ML-r²SCAN+rVV10 predicts that amorphous Si0.82Al0.18O0.76N0.76 (remark: a learned potential made the glass) has a density of 2.8 g/cm³.
ML-HSE06 gives amorphous Ge23Sb12Te20Se14S31 (remark: a learned potential made the glass) a predicted gap without tail states of 2.0 eV.
ML-r²SCAN+rVV10 with HSE06 band edges predicts that a Ga(010)/Sc2O3(110) stack has an electron barrier of 2.1 eV.
ML-r2SCAN gives La5Sr4Ca3 (P-1) a shear modulus of 10 GPa.
ML-r²SCAN+rVV10 with HSE06 band edges gives ML WSSe (Se side down) supported on Ni(100) (remark: this method failed a lab check) an electron barrier of 1.0 eV.
ML-HSE06+SOC predicts that the Zn0.5Mg0.5S0.375Se0.625/Si0.71875Ge0.28125 heterojunction, pseudomorphic on Cd0.625Mg0.375S(110) (remark: this method failed a lab check) has an electron barrier from the first layer into the second of -0.4 eV.
ML-r²SCAN0 predicts that Ba16Al15TiO48 (P-1) has a predicted band gap of 2.5 eV.
ML-r²SCAN+rVV10 with HSE06 band edges gives the ZrGeO4(001) (I41/a)/HfO2(100) (P42/nmc) interface, lattice match 3 a valence offset (film less substrate) of -0.9 eV.
ML-HSE06+SOC predicts that the In0.75Ga0.25As0.4375P0.5625/Zn0.375Mg0.625Se0.75Te0.25 heterojunction, pseudomorphic on InP(001) (remark: this method failed a lab check) has a hole barrier from the first layer into the second of 0.7 eV.
ML-GW (G0W0 from r²SCAN) predicts that OsAsSe (P-4) has a predicted band gap of 1.2 eV.
ML-r²SCAN+rVV10 with HSE06 band edges gives the MgWO4(010) (P2/c)/Li2O(111) (Fm-3m) interface a valence offset (film less substrate) of -2.1 eV.
ML-r²SCAN+rVV10 predicts that MnInAlS4 (Cm) has a hole mass of 1.5 m_e.
ML-r2SCAN gives K2GaAlTe4 (I-4) a mean lattice thermal conductivity with one isotope of each element at 300 K by the Boltzmann equation in r2SCAN of 0.5 W/(m K).
ML-r2SCAN predicts that Y91Zr5Ta4 glass (remark: a learned potential made the glass) has a density of 4.9 g/cm³.
ML-HSE06 predicts that RaMoNF5 (P21) (remark: without LO-TO splitting) has a highest zone-center phonon frequency of 1184 cm-1.
ML-r2SCAN predicts that a dilute Co solute in silver has a heat of solution from its element of 1.2 eV.